Surrogate-model predictions

cadmium(II) telluride (CdTe) [F-43m], diffusion of interstitial Cr, zinc-blende, 3+ charge state by ML-estimated DFT (r2SCAN) → migration barrier 0.96 eV
zinc(II) sulfide (ZnS) [F-43m], diffusion of interstitial vanadium, zinc-blende, neutral charge state by surrogate hybrid DFT (HSE06) → migration barrier 1.09 eV
magnesia (MgO) [Fm-3m], diffusion of Mg-site Y via Mg vacancies, rock-salt, 1- charge state by ML-hybrid DFT (HSE06) → migration barrier 2.77 eV
zinc telluride (ZnTe) [F-43m], diffusion of interstitial vanadium, zinc-blende, neutral charge state by ML-predicted DFT (r2SCAN) → migration barrier 0.97 eV
AlAs [F-43m], O migration by the vacancy mechanism, zinc-blende, on As's site, paired with a vacancy of As, charge 0 by ML-predicted DFT (r2SCAN) → migration barrier 2.95 eV
cobalt disilicide (CoSi2) [Fm-3m], diffusion of Si-site Mn via Si vacancies, fluorite-type by ML-estimated DFT (r2SCAN) → migration barrier 1.87 eV
ordered Hf0.5Zr0.5O2 [Pc], diffusion of interstitial Cu, ordered ferroelectric, 1+ charge state by ML-estimated DFT (r2SCAN) → migration barrier 1.14 eV
Ni [Fm-3m], P migration by the vacancy mechanism, fcc, on Ni's site, paired with a vacancy of Ni by ML-predicted DFT (r2SCAN) → migration barrier 1.21 eV